Estimated by a model fitted to DFT

ML-estimated HSE06 hybrid DFT predicts that the (F<sub>O</sub>–V<sub>O</sub>) defect complex in magnesia (remark: shallow levels aren't counted) has an E(+1/0) - E<sub>VBM</sub> of 6.43 eV.
surrogate HSE06 hybrid DFT predicts that the (Cu<sub>Zr</sub>–Zn<sub>Hf</sub>) defect complex in ordered Hf<sub>0.5</sub>Zr<sub>0.5</sub>O<sub>2</sub> [Pc] (alloy in an ordered configuration) (remark: shallow levels aren't counted) has an E(0/−1) - E<sub>VBM</sub> of 0.94 eV.
ML-predicted HSE06 hybrid DFT gives the (Ge<sub>Al</sub>–Zn<sub>Al</sub>) defect complex in θ-aluminum oxide [C2/m] (remark: shallow levels aren't counted) an E(0/−2) - E<sub>VBM</sub> of 5.69 eV.
ML-estimated HSE06 hybrid DFT predicts that the (Zn<sub>Ga</sub>–F<sub>i</sub>) defect complex in monoclinic gallium(III) oxide (remark: shallow levels aren't counted) has an E(+1/0) - E<sub>VBM</sub> of 0.51 eV.